Estimates for ideal, clean interfaces

cubic TbHg (110) on polar orthorhombic ZrO2 (210) / estimated r2SCAN+rVV10 (remark: this method failed a lab check: work of separation) / ideal work of separation (W_sep) 1.9 J/m²